Estimated by a model fitted to DFT

At the estimated HSE06 level, one Al atom in place of a host Ge atom adjacent to the Li-on-Ge substitution in rutile GeO2 in P42/mnm (remark: shallow levels aren't counted) shows a E(0/-1) − E_VBM of 0.94 eV. At the ML-HSE06 level, the Fe_Si substitutional defect immediately neighbouring a single Ga atom replacing Si in β-Si3N4 (remark: shallow levels aren't counted) shows a -2/-3 transition level relative to the CBM (downward) of 1.19 eV. According to surrogate HSE06, a Fe atom occupying a Ga site next to substitutional Hf on the In sublattice in InGaZnO4 in P2/m (an ordered alloy) (remark: shallow levels aren't counted) has a +2/+1 transition level relative to the CBM (downward) of 2.86 eV. At the ML-predicted r2SCAN level, Ni_Si + V_Si complex carrying total charge +1 in silicon shows a migration barrier of 1.19 eV. At the surrogate HSE06 level, interstitial H next to interstitial Na in wurtzite ZnO in P63mc (remark: shallow levels aren't counted) shows a transition level above valence band (+2/0) of 2.52 eV. At the ML-predicted HSE06 level, Au on Si's site next to Ti on Si's site in 4H-SiC in P63mc shows a binding energy (positive if they attract) (Fermi level at mid-gap) of 0.3 eV. According to ML-HSE06, a nearest-neighbor pair of Pt substituting for Ge and Pd substituting for Ge in zinc-blende SiGe in F-43m (an ordered alloy) has a binding energy (positive if they attract) (Pd_Ge(0) + Pt_Ge(0) → Pd_Ge–Pt_Ge(0)) of 0.48 eV. At the ML-estimated HSE06 level, K on W's site next to interstitial K in 2H-WSe2 shows a neutral complex dissociation energy of 1.87 eV. At the ML-HSE06 level, P on C's site next to interstitial H in diamond shows a pair binding energy (P_C(+1) + H_i(-1) → P_C–H_i(0)) of 1.49 eV. According to ML-estimated HSE06, the 1NN complex of one Ti atom in place of a host Al atom with Cd on the Al sublattice in alpha-Al2O3 in R-3c has a pair binding energy (Cd_Al(-1) + Ti_Al(+1) → Cd_Al–Ti_Al(0)) of 0.67 eV. According to ML-estimated HSE06, a Be atom at an interstitial site beside Be in place of one Cd atom in zinc-blende CdTe has a binding energy of the complex formed via Be_Cd(0) + Be_i(0) → Be_Cd–Be_i(0) of 0.39 eV. At the ML-predicted HSE06 level, As on O's site next to Be on Hf's site in HfZrO4 in Pc (an ordered alloy) (remark: shallow levels aren't counted) shows a +3/+1 charge-state transition energy above the VBM of 2.43 eV. According to surrogate HSE06, a complex of interstitial Fe and a single Ti atom replacing Ce at nearest-neighbour separation in cubic CeO2 has a binding energy (positive if they attract) (Fermi level at mid-gap) of 0.98 eV. At the ML-HSE06 level, a V_Ge vacancy next to interstitial sodium in germanium (remark: shallow levels aren't counted) shows a transition level above valence band (0/-1) of 0.08 eV. According to ML-predicted HSE06, the Br_As-Si_As complex in zinc-blende AlAs in F-43m has a binding energy of the -1 complex of 0.18 eV. At the surrogate HSE06 level, a H_i interstitial beside a Be_i interstitial in α-quartz SiO2 (remark: shallow levels aren't counted) shows a E(+1/-1) − E_VBM of 6.79 eV.